According to ML-r2SCAN+rVV10, GaAs3N6 (space group P21/c) has an estimated band gap of 2.22 eV.
At the ML-PBEsol level, GdCoAl (space group P-62m) shows a phonon-limited resistivity at 300 K of 76 μΩ cm.
At the ML-r2SCAN level, a (201)-oriented surface of Ge2 O24 Si4 Sr6 Ti3 (space group P-1, #2) (from the bulk band edges) shows an ionization energy of 6.87 eV.
At the ML-r2SCAN level, glassy HfO2-SrO-Ta2O5 (21.7 mol% SrO and 8.7 mol% Ta2O5, balance HfO2) (remark: a learned potential made the glass) shows a static dielectric constant of 17.3.